Approximate values: calculated results with some random noise added.

Q: What is the approximate PBE0 (2-/0) CTL above the VBM for Ga on Al's site next to Y on Al's site in α-Al2O3 (R-3c)? A: about 7.32 eV.
System: a complex of a Ca substitutional on Al and a Ga substitutional on Al (Ca$_{\mathrm{Al}}$–Ga$_{\mathrm{Al}}$) in sapphire (aluminum oxide); functional: approximate HSE06; E$_{bind}$ for neutral defects (energy cost of separating the pair): about 0.1 eV.
Entry for BaSiF$_6$(10$\bar{1}$0) (R$\bar{3}$m) on a Na$_3$OCl(100) (Pm$\bar{3}$m) substrate: approximate r2SCAN+rVV10 with HSE06 band edges conduction band discontinuity ΔE$_c$ (positive if higher in BaSiF$_6$) = about 2.45 eV.
In this work, the activation energy for diffusion (E$_a$) for vacancy-mediated Sn diffusion on the Ir sublattice in Ir (iridium) at the approximate r2SCAN level is about 4.57 eV.
Based on approximate HSE06, the E$_{bind}$ for neutral defects (energy cost of separating the pair) for F on O's site next to a vacancy of Ti in anatase TiO2 (I41/amd) (remark: the host may rearrange around F_O–v_Ti(0); the host may rearrange around v_Ti(0)) is estimated at about 2.09 eV.
As for Te_As at the Al$_{0.5}$Ga$_{0.5}$As/GaAs(001) interface (1.56×10¹⁴ cm⁻²), the bulk-to-interface segregation energy ΔE$_{seg}$ (Al$_{0.5}$Ga$_{0.5}$As bulk reference) with approximate r2SCAN comes out at about 0.0 eV.
In the case of vacancy-mediated B diffusion on the C sublattice in diamond-cubic carbon (Fd$\bar{3}$m, -2 charge state, unpaired electrons: 1), the three-dimensional migration energy from approximate r2SCAN is about 4.01 eV.
Modelling an a-Sc$_{0.9}$Si$_{0.1}$O$_{1.55}$/4H-SiC stack (remark: a learned potential made the glass) with approximate r2SCAN with hybrid band edges, one finds that the valence band discontinuity ΔE$_v$ (positive if higher in 4H-SiC) is about 2.61 eV.
The approximate r2SCAN result for the E$_{seg}$ at the most stable site of phosphorus in iridium at 800 K is about -2.13 eV.
